According to ML-r2SCAN+rVV10, In5B2Sb3S9 (I213) has an electron effective mass of 0.70 m₀. According to ML-r2SCAN+rVV10, Fm-3m Al(111) on P63/mmc Ti2AlN(0001), fit 2 (remark: this method failed a lab check) has an ideal work of separation (W_sep) of 3.97 J/m^2.